Surrogate-model predictions

Calculations on BaMoO4(001)/orthorhombic BaTiO3(100) with ML-r²SCAN+rVV10 yield a work of separation of 1.2 J/m². With ML-r²SCAN+rVV10, we obtain for TaAs2(20-1)/Nb5N6(10-12) a work of separation of 1.8 J/m². With ML-r²SCAN+rVV10, we obtain for IrO2(100)/LiZnP(110) (remark: this method failed a lab check: work of separation) a work of separation of 2 J/m². With ML-r²SCAN+rVV10, we obtain for Ir(100)/SiSe2(010) (remark: this method failed a lab check: work of separation) a work of separation of 2.4 J/m². Calculations on HfRu(100)/Cu2ZnSiTe4(001) with ML-r²SCAN+rVV10 (remark: this method failed a lab check: work of separation) yield a work of separation of 2.4 J/m². Calculations on GdSb(100)/ScB2(10-11) with ML-r²SCAN+rVV10 yield a work of separation of 1.6 J/m². With ML-r²SCAN+rVV10, we obtain for ErMg(111)/B6As(01-12) (remark: this method failed a lab check: work of separation) a work of separation of 3.2 J/m². Calculations on P4132 Mo3Al2C(100) on Im-3m Mo(100) with ML-r²SCAN+rVV10 yield a work of separation of 5.9 J/m². Calculations on RbBr(110)/tetragonal PbTiO3(100) with ML-r²SCAN+rVV10 yield a work of separation of 0.5 J/m². With ML-r²SCAN+rVV10, we obtain for NbB2(10-11)/LaOF(001) (remark: this method failed a lab check: work of separation) a work of separation of 1.3 J/m². With ML-r²SCAN+rVV10, we obtain for BaAu2P4(001)/cubic ZnS(110) a work of separation of 0.9 J/m². With ML-r²SCAN+rVV10, we obtain for SrRuO3(010)/ZnTe(100) (remark: this method failed a lab check: work of separation) a work of separation of 0.9 J/m². Calculations on PtGe2(101)/tetragonal YSi2(001) with ML-r²SCAN+rVV10 yield a work of separation of 2 J/m². Calculations on Zn(0001)/Pt6Si5(001) with ML-r²SCAN+rVV10 yield a work of separation of 2.4 J/m². With ML-r²SCAN+rVV10, we obtain for hexagonal La(0001)/BaS(100) (remark: this method failed a lab check: work of separation) a work of separation of 0.8 J/m². With ML-r²SCAN+rVV10, we obtain for CdZnTe2(100) [zincblende (110)]/SiGe(110) a work of separation of 1.1 J/m². Calculations on TiB(001)/tetragonal BaTiO3(100) with ML-r²SCAN+rVV10 (remark: this method failed a lab check: work of separation) yield a work of separation of 3 J/m². Calculations on Fm-3m YPo(100) on I41md TaP(001) with ML-r²SCAN+rVV10 yield a work of separation of 2.1 J/m². With ML-r²SCAN+rVV10, we obtain for Li(110)/W2C(010) a work of separation of 3 J/m². With ML-r²SCAN+rVV10, we obtain for Fm-3m NbN(100) on Cmcm ScGe2(021) a work of separation of 1.7 J/m². With ML-r²SCAN+rVV10, we obtain for PmPo(100)/TiGe2(111) a work of separation of 1.2 J/m². With ML-r²SCAN+rVV10, we obtain for Pm-3m SrMg(110) on Fm-3m Co2MnAl(100) a work of separation of 2.4 J/m². With ML-r²SCAN+rVV10, we obtain for Hf(0001)/B2O3(01-11) (remark: this method failed a lab check: work of separation) a work of separation of 1.2 J/m². With ML-r²SCAN+rVV10, we obtain for the CuAu(101)–HfGeO4(001) (scheelite structure) interface (remark: this method failed a lab check: a work of adhesion's change between two substrates) a work of separation of 0.8 J/m².